Compound; Functional; Remark; Density (d) [g/cm³]
amorphous CuCa alloy (atomic ratio Cu:Ca = 78:22); ML-r²SCAN; a learned potential made the glass; 5.96
a-W–Zn–Ge–O (11.3 at.% W, 11 at.% Zn, 11 at.% Ge and 66.8 at.% O); ML-r²SCAN+rVV10; a learned potential made the glass; 5.30